All values below are estimates from a machine-learned model of what the named method would give, not calculations or measurements. Some random noise has been added.

As for the Al (111)/MoSi₂ (001) stack with magnesium at a coverage of 0.42 ML between the layers (remark: this method has passed no lab check, and failed one on pairs that react), the relaxed interfacial work of separation with ML-r2SCAN+rVV10 comes out at 1.89 J m⁻².
The table lists the ML-r2SCAN meta-GGA relaxed work of separation (impurity left on the energetically preferred surface) for the interface between Nb (110) and TiN (110) containing 0.73 ML of sulfur (remark: not checked against measurements) as 1.9 J m⁻².
The relaxed film-substrate work of separation for Rh (001) on Ti₂N (111) with phosphorus at 2.3 atoms per nm² between them (remark: not checked against measurements), according to ML-r2SCAN meta-GGA, is 3.24 J m⁻².
With ML-r2SCAN+rVV10, the film-substrate work of separation (including relaxation, with the impurity remaining on the surface where it is more stable) for MoB₂ (101̄4) coated with Pd (111), with fluorine at a coverage of 0.88 ML at the boundary (remark: this method has passed no lab check, and failed one on pairs that react) is about 1.1 J m⁻².
ML-r2SCAN+rVV10 work of separation after relaxation for the Co (0001)/Pt-ended PtCoO₂ (0001) interface after the addition of 2.1 atoms/nm² of fluorine (remark: this method has passed no lab check, and failed one on pairs that react): 4.4 J m⁻².
ML-r2SCAN+rVV10 separation energy per unit area (after relaxation, impurity kept on the side that minimizes the energy) for a layer of Cu (111) on a substrate of Si-ended W₅Si₃ (110) with a sheet density of 9.7e14 oxygen atoms per cm² sandwiched between them (remark: this method has passed no lab check, and failed one on pairs that react): 0.4 J m⁻².
The predicted relaxed work of separation (impurity left on the energetically preferred surface) for Au (001) on TaB (101) with nitrogen at 3.8 atoms per nm² trapped beneath the film (remark: not checked against measurements), using ML-r2SCAN meta-GGA, is 1.74 J m⁻².
For a layer of Os (0001) on a substrate of MoN (0001) with sulfur impurities at 9.4e14 cm⁻² sandwiched between them (remark: not checked against measurements), ML-r2SCAN meta-GGA gives the interfacial work of separation (both surfaces relaxed, impurity retained by the one that binds it more strongly) as 0.78 J m⁻².
In this work, the relaxed interfacial work of separation for Ta (110) in contact with ZrN (001) across an interface containing 10.5 fluorine atoms per square nanometre (remark: this method has passed no lab check, and failed one on pairs that react) at the ML-r2SCAN+rVV10 level is about 1.7 J m⁻².
The relaxed work of separation (cost per unit area of detaching the film, with the impurity on the more favourable face) obtained with ML-r2SCAN meta-GGA for the Y (0001)/HfC (001) interface after the addition of 1/3 ML of fluorine (remark: not checked against measurements) is about 2.0 J m⁻².
Here the relaxed film-substrate work of separation for the Ru (0001)-on-MoO₂ (010) interface carrying a sheet density of 9.9e14 carbon atoms per cm² (remark: not checked against measurements) is given by ML-r2SCAN meta-GGA as 1.5 J m⁻².
With the ML-r2SCAN+rVV10 functional, the work of adhesion (energy per area to part the interface into relaxed surfaces, leaving the impurity where the energy is lower) for the Sb (0001)/Pd₂Si (112̄1) interface after the addition of 1.43 ML of sulfur (remark: this method has passed no lab check, and failed one on pairs that react) works out to 0.5 J m⁻².
Result for Co (0001) bonded to Li₃PO₄ (110) with a sheet density of 5.2e14 carbon atoms per cm² in between (remark: this method failed a lab check: a work of adhesion's change between two substrates), ML-r2SCAN+rVV10 level, relaxed film-substrate work of separation: about 0.5 J m⁻².
The work of separation (relaxed separated slabs minus the joined interface, per unit area, with the impurity on its preferred side) obtained with ML-r2SCAN meta-GGA for W (110) in contact with tungsten carbide-type TaN (101̄0) across an interface containing 0.17 ML of hydrogen (remark: not checked against measurements) is 2.3 J m⁻².
The ML-r2SCAN meta-GGA value of the separation energy per unit area (after relaxation, impurity kept on the side that minimizes the energy) for an interface holding 2.8 atoms/nm² of hydrogen between Sn (100) and baddeleyite-type HfO₂ (001) (remark: not checked against measurements) is 0.3 J m⁻².
This section concerns Ca (111) on ScB₂ (101̄1) with 7.2e14 magnesium atoms per square centimetre where the two meet (remark: not checked against measurements), whose relaxed film-substrate work of separation in ML-r2SCAN meta-GGA is 1.0 J m⁻².
With the ML-r2SCAN meta-GGA functional, the relaxed separation work for Ca (001)/β-gallia-type Ga₂O₃ (100) with 1.17 ML of titanium between film and substrate (remark: not checked against measurements) works out to 1.77 J m⁻².
